Estimates, from a fitted model

Columns: ML-estimated band gap [electron volts]; ML-estimated volume per atom V₀ [Å³]
Ag$_{1.92}$Cu$_{0.08}$ZnGeSe$_4$, 1.60 24
CdTe$_{1.4}$S$_{0.6}$, 1.26 28
Pr$_2$CBr$_2$, 0.46 27
Yb2TiZnO6, 3.46 11.3
RbGdMgSe3 (space group Cmcm), 3.15 29
KMn$_2$NbSi$_2$O$_{11}$, 2.28 13.5
Mg$_2$Si$_{0.01}$Ge$_{0.99}$O$_4$, 6.19 10.5
RbNiBiS$_3$, 0.75 25